Estimates from a network trained on simulations for possibly hypothetical materials (not first-principles results)

Crystal & Symmetry & Method & Remark & Result \\
\hline
Si$_{22.2}$B$_{8.5}$P$_{3.4}$O$_{65.8}$ glass & - & ML-r2SCAN with HSE06's shift & a learned potential made the glass; this method failed a lab check & predicted E$_{Tauc}$ 8.1 eV \\
triclinic C$_{12}$H$_{18}$O$_{2}$S & P$\bar{1}$, no. 2 & ML-r2SCAN and r2SCAN+rVV10 & - & low-frequency dielectric constant 3.6 \\